Estimates, from a fitted model

# ML-estimated band gap [eV]; ML-estimated bulk modulus B [gigapascals]; ML-estimated Young's modulus E [GPa]; ML-estimated enthalpy of formation ΔH_f [eV/atom]
ordered HfTe0.5Se1.5 | 0.68, 36, 55, -1.36
Ga2Ba2Se5 | 2.4, 38, 49, -1.52
Te6H2S13 (C2/m) | 1.7, 17, 25, 0.02
CoV2S6 (C2/m) | 0.42, 52, 75, -0.81
MgLuAgS3 | 2.7, 66, 76, -1.54
InAgGe2Se6 (Fdd2) | 1.7, 33, 40, -0.40
Sn2La2S7 | 1.5, 66, 79, -1.45
Ga1.7Cu0.2S2.8 | 2.6, 53, 67, -0.91
LiSiB4.8O1.2 | 2.9, 140, 260, -0.86
CaHf0.9Ge0.1O3 | 5.9, 170, 230, -3.62
As8Br2O11 | 3.6, 20, 36, -1.24
GaN0.98As0.02 | 3.0, 200, 280, -0.71
SmKSiSe4 | 2.6, 25, 34, -1.43
FeCoW3O10 | 1.6, 170, 170, -2.02
In0.79Ga0.21N | 1.3, 140, 160, -0.20
CoLi4Cs2Cl8 | 4.0, 20, 24, -1.94
Ba3Sb2 | 0.8, 29, 38, -1.19
SnLi2SrSe4 | 2.2, 32, 43, -1.28
Hf3Ba9Ge2S19 | 2.4, 47, 61, -1.98
Ga1.5Cu0.32S2.68 | 2.5, 57, 72, -0.87
Ag9O0.7S11.3Se4Tl4 | 1.3, 34, 27, -0.19
RbCs2SbCl6 | 3.2, 14, 18, -1.75
Ag2Mo0.99W0.01I4O14 | 3.0, 36, 42, -0.61
TaRhBr8 | 1.7, 12, 18, -0.84